Surrogate-model predictions

Pm-3m YbPd(110) on I4/mcm CuAl2(101)
functional: ML-predicted r2SCAN+rVV10
work of separation: 2.5 J/m²

hexagonal titanium monoselenide (10-10) deposited on cubic trivanadium silicide (100)
functional: ML-predicted r2SCAN+rVV10
work of separation: 2.7 J/m²

cubic ScPt(110) deposited on tetragonal Sr4As2O(001)
functional: ML-predicted r2SCAN+rVV10
remark: this method failed a lab check: work of separation
work of separation: 1.4 J/m²

orthorhombic strontium pyroniobate (010) deposited on cubic copper(I) bromide (110)
functional: ML-predicted r2SCAN+rVV10
work of separation: 0.6 J/m²

lead(001)/calcium tungstate (112) stack
functional: ML-predicted r2SCAN+rVV10
remark: this method failed a lab check: a work of adhesion's change between two substrates
work of separation: 0.4 J/m²

rhombohedral cuprous ferrite (01-12) deposited on cubic indium arsenide (100)
functional: ML-predicted r2SCAN+rVV10
work of separation: 0.9 J/m²

V(110) on HfN(001) (rock salt structure)
functional: ML-predicted r2SCAN+rVV10
remark: this method has passed no lab check, and failed one on pairs that react
work of separation: 3.6 J/m²

face-centered cubic gold(111) deposited on monoclinic Lu2WO6(100)
functional: ML-predicted r2SCAN+rVV10
remark: this method failed a lab check: work of separation
work of separation: 0.7 J/m²

trigonal magnesium antimonide (10-11) deposited on cubic indium antimonide (111)A
functional: ML-predicted r2SCAN+rVV10
work of separation: 0.6 J/m²

cobalt aluminide (110)/nickel monosilicide (210) stack
functional: ML-predicted r2SCAN+rVV10
remark: this method has passed no lab check, and failed one on pairs that react
work of separation: 3.5 J/m²

Cmcm ZrSi(111) on Fm-3m ThP(100)
functional: ML-predicted r2SCAN+rVV10
work of separation: 1.8 J/m²

defect chalcopyrite zinc aluminum telluride (100) deposited on cubic indium phosphide (100)
functional: ML-predicted r2SCAN+rVV10
work of separation: 1.3 J/m²

hexagonal lanthanum(0001) deposited on CrSi2-type niobium digermanide (0001)
functional: ML-predicted r2SCAN+rVV10
work of separation: 2.8 J/m²

rhombohedral gallium oxide (01-12) deposited on rhombohedral MgPdF6(01-12)
functional: ML-predicted r2SCAN+rVV10
work of separation: 0.8 J/m²

Pm-3n V3Si(110) on Cmcm YSi(111)
functional: ML-predicted r2SCAN+rVV10
work of separation: 3.2 J/m²

rhombohedral Pt2Te3(0001) deposited on MgCu2-type YNi2(110)
functional: ML-predicted r2SCAN+rVV10
work of separation: 2 J/m²